# Approximate values from a learned model (not first-principles results)

We ran ML-r2SCAN on TaNi2Pt (P4/mmm) and found that its ωp,min is 3.78 eV.